{"compound": "K2Se3Sn", "space_group": "C2/m", "method": "ML-r2SCAN+rVV10", "direction-averaged phonon thermal conductivity of the isotopically pure crystal at room temperature from the Boltzmann transport equation with r2SCAN [W/(m K)]": 0.65}
{"compound": "fcc Au(100)/cubic CdSe(110) contact", "method": "ML-r2SCAN+rVV10 with HSE06 band edges", "remark": "this method failed a lab check", "electron injection barrier [eV]": 0.17}
{"compound": "CuInMg2S4", "space_group": "I-42m", "system": "Mn atom occupying an In lattice site (Mn_{In})", "method": "ML-r2SCAN with HSE06 band edges", "remark": "further charges may be stable", "(0/−) acceptor level above the valence band [eV]": 1.21}
{"compound": "MgAl2Si2", "space_group": "P-3m1", "method": "ML-r2SCAN+rVV10", "unscreened plasma frequency [eV]": 1.83}
{"compound": "γ-GeSe4Sr2", "system": "Li atom occupying a Sr lattice site (Li_{Sr})", "method": "ML-DD-RSH-CAM", "remark": "further charges may be stable", "(0/−) acceptor level above the valence band [eV]": 0.70}
{"compound": "Sr2AlNbO6", "space_group": "I4/m", "system": "(211) surface", "method": "ML-r2SCAN", "specific surface energy [J/m^2]": 1.46}
{"compound": "Rh3Pd3Al", "space_group": "R-3m", "method": "ML-r2SCAN", "unscreened plasma frequency [eV]": 4.50}
{"compound": "amorphous B2O3-HfO2-SiO2 (30.9 mol% HfO2 and 22.1 mol% SiO2, balance B2O3)", "method": "ML-r2SCAN", "remark": "a learned potential made the glass", "static dielectric constant": 5.93}
{"compound": "AgFe2La5", "space_group": "P-3", "system": "(10-11) facet", "method": "ML-r2SCAN", "specific surface energy [J/m^2]": 0.73}
{"compound": "C2H3I2NO", "space_group": "P21/c", "method": "ML-r2SCAN+rVV10", "shear modulus [GPa]": 5.7}
{"compound": "BCu5Tl", "space_group": "P4/mmm", "system": "(101) facet", "method": "ML-r2SCAN", "specific surface energy [J/m^2]": 1.03}
{"compound": "AlSb/InxGa1−xAs (x = 0.375) heterojunction, (001) orientation, at the in-plane lattice constant of InP", "method": "ML-HSE06 + spin-orbit coupling", "remark": "this method failed a lab check", "conduction-band offset (In0.375Ga0.625As minus AlSb) [eV]": -0.84}
{"compound": "CdS/ZnxCd1−xSe (x = 0.5) heterojunction, (001) orientation, at the in-plane lattice constant of CdS", "method": "ML-HSE06 + spin-orbit coupling", "remark": "this method failed a lab check", "conduction-band offset (Zn0.5Cd0.5Se minus CdS) [eV]": 0.22}
{"compound": "pyrochlore La2Zr2O7(110)/tetragonal CuGaSe2(103) heterostructure, lattice match 4", "method": "ML-r2SCAN+rVV10 with HSE06 band edges", "valence-band offset (La2Zr2O7 minus CuGaSe2) [eV]": -2.54}
{"compound": "ZnxCd1−xTe (x = 0.0625)/Cd0.3125Mg0.6875S0.125Te0.875 heterojunction, (110) orientation, at the in-plane lattice constant of InSb", "method": "ML-HSE06 + spin-orbit coupling", "remark": "this method failed a lab check", "conduction-band offset (Cd0.3125Mg0.6875S0.125Te0.875 minus Zn0.0625Cd0.9375Te) [eV]": 0.35}
{"compound": "Hg23La6Sb", "space_group": "Fm-3m", "system": "neutral Hg monovacancy (V_{Hg}), Hg-rich conditions", "method": "ML-r2SCAN", "defect formation energy [eV]": 0.31}
{"compound": "Cd2S2Se3Zn3", "space_group": "P21/c", "method": "ML-r2SCAN", "enthalpy of formation [eV atom⁻¹]": -0.82}
{"compound": "Ga7In7O36Ta6", "space_group": "P1", "method": "ML-HSE06", "enthalpy of formation [eV atom⁻¹]": -2.20}
{"compound": "In6Se7", "space_group": "P21/m", "system": "N atom occupying a Se lattice site (N_{Se}), growth conditions giving the lowest defect formation energy", "method": "ML-r2SCAN+rVV10 with HSE06 band edges", "remark": "further charges may be stable", "defect formation energy at mid-gap [eV]": 2.43}
{"compound": "1L h-BN in contact with Ag(111)", "method": "ML-r2SCAN+rVV10 with HSE06 band edges", "remark": "this method failed a lab check", "electron injection barrier [eV]": 2.67}
{"compound": "Cr3Sn", "space_group": "P42/n", "system": "neutral Sn monovacancy (V_{Sn}), Sn-rich conditions", "method": "ML-r2SCAN", "defect formation energy [eV]": 2.02}
{"compound": "Nd2AlMoO6", "space_group": "P21/c", "system": "at 300 K", "method": "ML-r2SCAN", "isotopically pure lattice thermal conductivity [W/(m K)]": 6.5}
{"compound": "zinc metaborate", "space_group": "I-42d", "method": "ML-r2SCAN", "enthalpy of formation [eV atom⁻¹]": -2.33}
{"compound": "Al3CaCu15O17Zn4", "space_group": "R-3", "method": "ML-r2SCAN", "high-frequency relative permittivity": 6.19}